Task: estimate the ML-r²SCAN result for MgSiO3 in Cc.
Answer: heat of formation -2.99 eV/atom

Task: estimate the ML-r²SCAN result for the (1 0 1) tetragonal BaLa₆Al₅Zn₉In₃ surface in P4/nmm.
Answer: E_vac − EF 3.33 eV

Task: estimate the ML-HSE06 result for AlZn2Sn2P2N3 in C2.
Answer: estimated energy band gap 1.46 eV

Task: estimate the ML-r2SCAN+rVV10 result for S₀.₆₉Ga₀.₁₈Hf₀.₁₃ glass (remark: a learned potential made the glass).
Answer: density 4.09 g/cm^3

Task: estimate the ML-r2SCAN+rVV10 result for Ge₀.₃₈Te₀.₃₃P₀.₂₉ glass (remark: a learned potential made the glass).
Answer: Young's modulus E 34.3 GPa

Q: What does an ML model of a dielectric-dependent hybrid + SOC give for the β-(Al₀.₇₅In₀.₂₅)₂O₃/β-(Al₀.₂₅Ga₀.₇₅)₂O₃ heterojunction grown on β-Al₀.₇₅In₀.₂₅GaO₃(001) (remark: this method failed a lab check)?
A: The barrier height for electrons going from β-Al₁.₅In₀.₅O₃ to β-Al₀.₅Ga₁.₅O₃ is -0.42 eV.

Task: estimate the ML-r²SCAN result for Ra2HoSbO6 in Fm-3m.
Answer: B0 145 GPa

Q: What does an ML model of a learned potential give for amorphous Sc81Ga19 oxide?
A: The density is 3.96 g/cm^3.

Q: What does ML-r2SCAN+rVV10 with HSE06 band edges give for the SrZrN₂(10-14) [R-3m]/CdZnTe₂(112) [P-4m2] [zincblende (110)] heterointerface?
A: The barrier height for holes going from SrZrN₂ to CdZnTe₂ is -0.02 eV.

Q: What does an ML model of a learned potential give for amorphous Si34Y34Al32 oxide?
A: The density is 3.55 g/cm^3.

Task: estimate the ML-HSE06 result for N_{O} in triclinic AcPuO₄(OH)₂ in P-1 (remark: further charges may be stable).
Answer: charge-state transition level (+1/0) referenced to the VBM 1.48 eV

Task: estimate the ML-r2SCAN+rVV10 result for two-layer ZrTiS₄ (remark: this method failed a lab check).
Answer: work of separation 0.296 J m⁻²

Task: estimate the ML-r2SCAN+rVV10 result for Zn3SiPS2Cl3 in C222.
Answer: B0 32.4 GPa

Task: estimate the ML-r2SCAN+U, with HSE06's ε∞ result for AlNi2Pt2Rh3O12 in I4/mmm.
Answer: εs 10.4

Q: What does ML-r²SCAN give for the a-ZrO₂–crystalline Ag₃Pd interface (remark: a learned potential made the glass; this method failed a lab check)?
A: The Φm,eff is 4.50 eV.

Q: What does ML-HSE06 give for Si on Ga's site in Ga7AlO12 in P-1 (remark: further charges may be stable)?
A: The charge-state transition level (+1/0) referenced to the VBM is 4.42 eV.

Q: What does ML-r²SCAN give for the (1 1 1) orthorhombic In₃SnO₆ surface in Ibca?
A: The E_vac − EF is 4.18 eV.

Q: What does ML-HSE06 give for the (1 1 2) tetragonal ordered I₄.₂Cl₂.₈N surface in P4mm (from the bulk band edges)?
A: The VBM depth below vacuum is 6.51 eV.

Q: What does ML-r²SCAN give for Hf solute in Ni at 650 K?
A: The ΔG_seg at grain boundaries is -0.89 eV.

Task: estimate the ML-r2SCAN+rVV10 result for amorphous As25Se33S42 (remark: a learned potential made the glass).
Answer: density 3.44 g/cm^3

Q: What does ML-r²SCAN give for orthorhombic Sc₆Ni₅Pt in Immm?
A: The plasma frequency ωp is 5.77 eV.

Task: estimate the ML-RPBE result for the (1 0 3) tetragonal PaRe₂Ge₂ surface in I4/mmm.
Answer: DFT-RPBE adsorption energy E_ads of N -1.00 eV

Q: What does ML-r²SCAN give for rhombohedral Mn₄InGaSb₆Se₈S₈ in R-3m (300 K)?
A: The isotopically pure lattice thermal conductivity is 1.33 W/m·K.

Task: estimate the ML-r2SCAN+rVV10 result for Im-3m Nb(110) on Imm2 Cu2GeTe3(101) (remark: this method failed a lab check).
Answer: work of separation 2.70 J m⁻²

Task: estimate the ML-r2SCAN and r2SCAN+rVV10 result for monoclinic KAg₂PSe₃S in P2₁/c.
Answer: electronic part of the relative permittivity (εel) 6.03

Task: estimate the ML-r2SCAN+U+rVV10 result for monoclinic KMoCl₆ in C2/m.
Answer: effective hole mass 4.3 m_e

Task: estimate the ML-r2SCAN with HSE06's shift result for amorphous Si54La28Ca10P8 oxide (remark: a learned potential made the glass; this method failed a lab check).
Answer: estimated Tauc optical gap 6.58 eV

Task: estimate the ML-r²SCAN result for tetragonal RhPdAu in P4/nmm.
Answer: estimated energy band gap 0.00 eV

Task: estimate the ML-r2SCAN+rVV10 result for the (0 0 1) orthorhombic Rb₂PtBrCl₃ surface in Amm2.
Answer: VBM depth below vacuum 4.68 eV

Task: estimate the ML-HSE06 result for the (1 1 0) orthorhombic NaSe₃ surface in Imm2 (from the bulk band edges).
Answer: VBM depth below vacuum 5.31 eV

Q: What does ML-r²SCAN give for a neutral N vacancy in Ba2NiCuN in P4/mmm (N-rich)?
A: The defect formation enthalpy ΔHf is 2.60 eV.

Q: What does ML-r²SCAN give for orthorhombic Pd₆CuAl₅ in Immm?
A: The estimated energy band gap is 0.00 eV.